Estimates, from a fitted model

# ML-estimated refractive index; ML-estimated band gap [eV]; ML-estimated atomic volume [Å³]
Cs₂Ca₃H₈ | 1.77 4.57 18.8
Sr₃Fe₃SbIr₂O₁₄ | 2.18 1.10 12.8
CdCl₃Li | 1.73 5.51 22
KGa(SiO₃)₂ | 1.62 6.52 12.8
Pb2SeO5 | 2.04 3.87 16.3
CuF₁₁NaPt₂ | 1.62 2.53 13.1
K₂Ca₂Se₃O₁₂ | 1.58 4.80 15.6
BiBa2NdCu2O7 | 2.49 1.52 14.9
CaCS3 | 2.11 3.60 21
SiF₅ | 1.27 9.94 14.4
Sr2Pt(OLi)8 | 1.93 2.72 10.4
Sr₂Mn(PO₄)₂·2H₂O | 1.64 5.37 10.9
Li15Re3Bi4Te6S18 | 2.99 0.77 21
NaTlWO₄ | 1.90 3.88 16.8
Eu₂GeO₄ | 1.97 2.32 15.6
Ca3Cu3Sc4O12 | 2.10 2.43 11.6
Mg₂Cu(PO₄)₂ | 1.65 3.30 11.3
RbTiNO₅ | 1.83 3.18 14.2
TaAgAs₄O₁₃ | 1.81 3.40 14.3
Li3Mo2CBr11 | 2.20 1.48 26
Mn₀.₉₂Cd₀.₀₈Te | 3.32 1.65 27
KNb₀.₃Co₁.₇Se₂ (No. 139) | 2.90 0.63 21
KOSiN | 1.72 5.53 13.8
Sc₂SO₅ | 1.82 5.30 13.0
ZnAlSiO₄(OH) | 1.70 6.51 9.7
K₂Mg₂Se₃O₁₂ | 1.60 5.11 14.3
Gd2MgIrO6 | 1.29 1.03 11.8
P212121 Na2H2WCl4O3 | 1.69 3.77 18.2
Sr₂ZrPdSe₆ | 3.35 0.80 25
Nb₀.₇₃Ta₀.₂₇BO₄ (No. 141) | 2.28 4.36 8.9
GdVW₂O₈ | 2.34 1.43 12.5
SrLa₂CuO₅ | 2.15 2.09 14.4